Estimated by a model fitted to DFT

| Crystal | Method | Remark | Work per unit area to separate the interface into two free surfaces [J/m2] |
|---|---|---|---|
| Pt3Te4(0001) grown on Zr5Al3C(0001) | ML-estimated r²SCAN+rVV10 | - | 2.15 |
| RuTe2(110) grown on BaBiO3(010) | ML-estimated r²SCAN+rVV10 | - | 1.26 |
| MoC(10-10) grown on FeP2(101) | ML-estimated r²SCAN+rVV10 | this method failed a lab check: work of separation | 3.84 |
| SmRh(100) grown on LaOF(101) | ML-estimated r²SCAN+rVV10 | this method failed a lab check: work of separation | 1.36 |
| Ni(111) grown on ZrAl3(001) | ML-estimated r²SCAN+rVV10 | - | 4.18 |
| ZrTe2(0001) grown on In(001) | ML-estimated r²SCAN+rVV10 | - | 0.5 |
| Pd2B(101) grown on TbHg(110) | ML-estimated r²SCAN+rVV10 | - | 2.95 |
| ZrRu(110) grown on CuSe2(101) | ML-estimated r²SCAN+rVV10 | - | 3.11 |
| SrCO3(101) grown on CsHgF3(100) | ML-estimated r²SCAN+rVV10 | - | 0.72 |
| KI(100) grown on orthorhombic BaTiO3(100) | ML-estimated r²SCAN+rVV10 | - | 0.42 |
| CoSn2(110) grown on CaCd2Sb2(10-11) | ML-estimated r²SCAN+rVV10 | this method failed a lab check: work of separation | 0.94 |
| I-4 Ti3Ge(110) on P63/mmc La(0001) | ML-estimated r²SCAN+rVV10 | - | 2.47 |